Properties predicted by machine learning for known or invented materials (not calculations).

With ML-r2SCAN+rVV10, we obtain for amorphous La66W34 oxide (remark: a learned potential made the glass) a Young's modulus of 63 GPa. With ML-r²SCAN, we obtain for a neutral v_O center in monoclinic Cd2ScNbO6 (P2_1/c) (O-rich limit) a defect formation energy of 4.9 eV. With ML-r2SCAN with HSE06 band edges, we obtain for a Mo_Re center in monoclinic Li5ReO6 (C2/m) (growth conditions most conducive to defect formation) (remark: further charges may be stable) a formation energy with Fermi level in mid gap of 0.2 eV. Calculations on Pd(111) bonded to α-silicon nitride-structured Si3N4(10−10) with ML-r2SCAN+rVV10 (remark: this method failed a lab check) yield a work of separation of 2.4 J/m². Calculations on tetragonal GdSbO4(110) (I4_1md) (from the bulk band edges) with ML-HSE yield an ionization potential of 8.0 eV. With an ML model of a dielectric-dependent hybrid + spin-orbit coupling, we obtain for the NaSbO3–SrGeO3 heterointerface (substrate: PbTiO3(001)) (remark: this method failed a lab check) a hole barrier from the first layer into the second of -0.8 eV. With ML-r2SCAN with HSE06 band edges, we obtain for an O_P center in monoclinic BaCuSi2P3 (P2_1/m) (growth conditions most conducive to defect formation) (remark: further charges may be stable) a formation energy with Fermi level in mid gap of 1.9 eV. With ML-r²SCAN, we obtain for tetragonal Sr2ZrO4(101) (I4/mmm) (from the bulk band edges) an ionization potential of 4.6 eV. With ML-r2SCAN+rVV10, we obtain for orthorhombic Ga5BiP4 (Pmm2) a bulk modulus of 77 GPa. With ML-HSEsol, we obtain for monoclinic Ag16In15LaTe16S16 (C2) an energy of formation of -0.5 eV per atom. Calculations on amorphous Hf72Zn28 oxide with ML-r²SCAN (remark: a learned potential made the glass) yield a static dielectric constant of 18. Calculations on CuPd(110) bonded to LiNbO3(11−20) with ML-r2SCAN+rVV10 (remark: this method failed a lab check) yield a work of separation of 1.1 J/m². Calculations on YRh5 on GaN(0001) with ML-r²SCAN yield an interface energy of 0.4 J/m². Calculations on double-layer SrHI with ML-r2SCAN+rVV10 (remark: this method failed a lab check) yield a work of separation of 0.25 J/m². With ML-r²SCAN, we obtain for rhombohedral YTa2W2(0001) (R-3m) a work function of 2.8 eV. Calculations on cubic RbTlFeO3 (F23) with ML-r2SCAN+U yield an estimated band gap of 1.4 eV. With an ML model of a dielectric-dependent hybrid + spin-orbit coupling, we obtain for the SrSnO3–AgTaO3 heterointerface (substrate: PbTiO3(001)) (remark: this method failed a lab check) an electron barrier from the first layer into the second of -0.1 eV. With ML-HSE06 + spin-orbit coupling, we obtain for GaSb/In0.25Al0.75As0.375Sb0.625 on CdS0.75Te0.25(110) (remark: this method failed a lab check) an electron barrier from the first layer into the second of 0.2 eV. Calculations on the GaAs–Zn0.375Mg0.625S heterointerface (substrate: InP(001)) with ML-HSE06 + spin-orbit coupling (remark: this method failed a lab check) yield a hole barrier from the first layer into the second of 2.0 eV. Calculations on triclinic C14H13N3Te3 (P-1) with ML-r2SCAN+rVV10 yield a hole mass of 2.8 m_e. With ML-r²SCAN, we obtain for orthorhombic magnesium tin nitride(010) (Pmc2_1) an ionization potential of 5.3 eV. With ML-r²SCAN, we obtain for rhombohedral LiMo6Se8 (R-3) a plasma frequency of 1.4 eV. With ML-r2SCAN+rVV10, we obtain for InBi2S4Cl (C2/m) (at 300 K) an isotopically pure lattice thermal conductivity of 1.4 W/(m K). With ML-r²SCAN, we obtain for monoclinic Ba3CaAs2Pt3 (Cm) a shear modulus of 23 GPa. Calculations on α-Ti3AlC2(0001) on top of monoclinic Ta2O5(100) with ML-r2SCAN+rVV10 (remark: this method failed a lab check) yield a work of separation of 3.5 J/m². With ML-HSE, we obtain for Sr3NdGe4O12 (P-43m) (remark: 4f levels left out) an estimated band gap of 0.0 eV. With ML-HSE, we obtain for cubic Li3WCu3P4 (P-43m) an estimated band gap of 1.3 eV. Calculations on the interface between ScRh and N-terminated diamond(001) with ML-r²SCAN yield an interface energy of 1.7 J/m². Calculations on tetragonal Pt5SeO4 (P4_2/m) with ML-r²SCAN yield an energy of formation of -0.4 eV per atom. Calculations on monoclinic Pd8InGa2 (C2/m) with ML-r²SCAN yield an estimated band gap of 0.0 eV. With ML-HSE, we obtain for a N_O center in monoclinic magnesium diphosphate (C2/m) (remark: further charges may be stable) a transition level above valence band (0/-1) of 2.2 eV. Calculations on rhombohedral Bi3PO3 (R3m) with ML-r²SCAN yield a bulk modulus of 35 GPa.